Learned estimates of DFT results for known or invented materials (not simulated directly):

## trigonal CaTiTeO₆ (space group P312, trigonal), Li incorporated on the Ca sublattice
ML-HSE results
remark: further charges may be stable
trap level Et − Ev (1−/0): 0.79 eV

## InₓGa₁₋ₓSb (x = 0.3125)/In₀.₃₁₂₅Ga₀.₆₈₇₅As₀.₄₃₇₅P₀.₅₆₂₅ interface, coherently strained to (001)-oriented In₀.₅Ga₀.₅As
ML-HSE06 + spin-orbit coupling results
remark: this method failed a lab check
conduction band offset of In₀.₃₁₂₅Ga₀.₆₈₇₅As₀.₄₃₇₅P₀.₅₆₂₅ with respect to In₀.₃₁₂₅Ga₀.₆₈₇₅Sb: -0.31 eV